Machine-learning estimates, not calculations

baddeleyite-type HfO2, F at a site normally held by O with a single Si atom replacing O as its nearest neighbour / ML-HSE06 (remark: shallow levels aren't counted) / thermodynamic +3/+1 level above the valence band 2.65 eV
4H-SiC (P63mc), Al_Si-Pd_Si complex / ML-estimated HSE06 (remark: shallow levels aren't counted) / +1/0 ionization level above the VBM 0.08 eV
wurtzite GaN (P63mc), Ta atom occupying a Ga site beside a F atom occupying a N site / estimated HSE06 (remark: shallow levels aren't counted) / E(+2/+1) − E_VBM 2.43 eV
alpha-Al2O3 (R-3c), complex of a Hf_Al substitution and Li at an Al site / ML-HSE06 (remark: shallow levels aren't counted) / +1/0 charge-state transition energy above the VBM 0.86 eV